Values estimated by a neural network for possibly hypothetical materials (not calculations):

- amorphous cobalt-iron-silicon-boron (60 at.% Co, 12 at.% Fe, 10 at.% Si and 18 at.% B): ML-r2SCAN meta-GGA (remark: a learned potential made the glass; the modulus is about 15% above a fully relaxed glass's) tensile modulus 183 GPa
- melt-quenched amorphous Zn19.1Ti15.5La6.1O59.3: ML-r²SCAN+rVV10 (remark: a learned potential made the glass) formation energy -2.75 eV/atom